1. orthorhombic AgPmTi2O6 in Pmn21: ML-HSE06+D3 (remark: 4f levels left out) estimated band gap 3.24 eV
2. monoclinic CsRbCd2O3 in C2/m: ML-HSE estimated band gap 2.20 eV
3. monoclinic KV5CrO12 in Pc: ML-HSE estimated band gap 1.68 eV
4. triclinic RbAg15Ga16Se24S8 in P1: ML-HSE estimated band gap 1.64 eV
5. monoclinic Cs2AsSe3 in P21/c: ML-HSE estimated band gap 2.33 eV
6. trigonal Al5Bi2Te7 in P-3m1: ML-HSE estimated band gap 0.85 eV
7. triclinic Ca7La16ZnSn8O48 in P1: ML-HSE estimated band gap 5.33 eV
8. AsON in P21/c: ML-GW (G₀W₀@HSE06) estimated band gap 4.94 eV